Estimated by a model fitted to DFT

Formula, System, Theory, Result
InP, "diffusing Sr interstitials in the +2 charge state, zinc-blende", ML-estimated HSE06, hopping barrier for long-range diffusion 1.46 eV
rutile SnO2, interstitial N atom adjacent to the Ca_Sn substitutional defect, surrogate HSE06, complex binding energy for total charge +1 2.87 eV